Estimates from a network trained on simulations for materials that may not exist (not calculations)

ML-DFT-r2SCAN run on Ba₂Ge (101̄0) surface [#189] finished: work function Φ = 1.90 eV
ML-DFT-r2SCAN run on ordered Hg₀.₂₅Zn₀.₇₅ [#62], V_Hg⁰ defect, Hg-rich finished: E_f = 0.22 eV
ML-DFT-r2SCAN run on InAlWO₆ [#163] (remark: without LO-TO splitting) finished: highest-frequency Γ mode without LO–TO splitting = 840 cm^-1
ML-r2SCAN+U run on C₂H₉Cl₂NNiO₄ [#4], at 300 K finished: lattice thermal conductivity without isotope scattering = 1.53 W/(m·K)
ML-r2SCAN, with HSE06's ε∞ run on Sr₂SnPd₂RuO₁₀ [#1] finished: static k value = 13.6
ML-r2SCAN and r2SCAN+rVV10 run on Mg₂CaCdSe₄ [#8] finished: static k value = 8.0
ML-DFT-HSE06 run on FrTl₃Cl₄ (001) surface [#5], from the bulk band edges finished: IP = 5.87 eV
ML-r2SCAN+rVV10 run on MoNCl₃ in bilayer form (remark: this method failed a lab check) finished: work of separation = 0.161 J m⁻²
ML-DFT-r2SCAN run on C₃H₁₂NNaO₈P₂ [#2] finished: K_0 = 29.1 GPa
ML-DFT-r2SCAN run on Rh₂P/Si (110) Schottky junction, with Zr segregation finished: interfacial energy = -0.27 J m⁻²
an ML model of the study of adsorption in HSE06 (starting from r2SCAN's structures) run on olivine cobalt orthosilicate (100) surface finished: HSE06 adsorption energy of OH = 0.78 eV
ML-r2SCAN+rVV10 run on Ir (111) [Fm3̄m]/Mg (0001) [P6₃/mmc] stack (remark: this method failed a lab check) finished: work of separation = 3.62 J m⁻²
ML-r2SCAN with hybrid band edges run on GaN channel with an a-Hf₀.₈N₀.₂O₁.₉ dielectric (remark: a learned potential made the glass; this method failed a lab check) finished: CBO (Hf₀.₈N₀.₂O₁.₉ relative to GaN) = 1.67 eV
ML-DFT-r2SCAN run on YH2 on Cd2SeTe(110) finished: interfacial energy = -0.64 J m⁻²
ML-r2SCAN+rVV10 run on KTl2OsBr4Cl4 [P21/m], (010) surface finished: surface energy per unit area = 0.19 J m⁻²
ML-HSE06, on the structure from r2SCAN+rVV10 run on Al2Tl3GaSe9 [Cc] finished: high-frequency dielectric constant (HSE06) = 7.13